Estimated by a model fitted to DFT

{"formula": "m-HfO2", "case": "Ca atom occupying a Hf lattice site complexed with a K atom occupying a Hf lattice site", "xc": "ML-DFT-HSE06", "pair binding energy (positive means attraction) for neutral defects [eV]": 1.53}
{"formula": "α-quartz SiO2", "sg": "P3221", "case": "Na on Si's site next to S on O's site", "xc": "ML-predicted DFT-HSE06", "pair binding energy (positive means attraction) for Na_Si⁻¹ + S_O⁰ ⇌ (Na_Si-S_O)⁻¹ [eV]": 4.19}
{"formula": "wurtzite GaN", "sg": "P63mc", "case": "Y on Ga's site next to a vacancy of N", "xc": "ML-predicted DFT-HSE06", "pair binding energy (positive means attraction) for Y_Ga⁰ + V_N⁺¹ ⇌ (Y_Ga-V_N)⁺¹ [eV]": 0.46}
{"formula": "α-Al2O3", "case": "Cl atom occupying an O lattice site complexed with an interstitial Cu atom", "xc": "ML-predicted DFT-HSE06", "pair binding energy (positive means attraction) for Cl_O⁻¹ + Cu_i⁻¹ ⇌ (Cl_O-Cu_i)⁻² [eV]": 0.85}